MgSc₃N₃ in I4̄3m, No. 217
functional: ML-DFT (r2SCAN)
bulk modulus: 148 GPa

Sr₄Au₇ in P2/m, No. 10
functional: ML-DFT (r2SCAN)
estimated band gap: 0.00 eV

Y3AsTe3 in P21/m, (100) surface
functional: ML-RPBE
adsorption energy of H by RPBE: 0.68 eV

crystalline Rh₃Ti–amorphous alumina interface
functional: ML-DFT (r2SCAN)
remark: a learned potential made the glass
unrelaxed work of separation: 2.30 J/m²

BaCa2Sb2 in I4/mmm
functional: ML-r²SCAN+rVV10
remark: without LO-TO splitting
highest zone-center phonon frequency: 222 cm⁻¹

MgFeAlTe₄ in P3m1, No. 156, (112̄1) slab, from the bulk band edges
functional: ML-hybrid DFT (HSE06)
ionization potential: 5.55 eV

Nb₂CSe₂ in P3m1, No. 156
functional: ML-r²SCAN+rVV10
shear modulus: 47.0 GPa

Fm-3m CeO2(110) on Pnma Bi2S3(100)
functional: ML-r²SCAN+rVV10 with HSE06 band edges
valence offset (film less substrate): -1.26 eV

amorphous Co81B8Fe6Nb5
functional: ML-DFT (r2SCAN)
remark: a learned potential made the glass; the modulus is about 15% above a fully relaxed glass's
Young's modulus: 161 GPa

C5H5ClN2 in P21/c
functional: ML-r²SCAN+rVV10
estimated band gap: 3.31 eV

Ga₂₃O₂₇N₅ in P1, No. 1, (101) slab, from the bulk band edges
functional: ML-hybrid DFT (HSE06)
ionization potential: 7.61 eV

H10C15IN5 in Fddd, H on I's site
functional: ML-hybrid DFT (HSE06)
remark: further charges may be stable
transition level above valence band (+1/0): 0.58 eV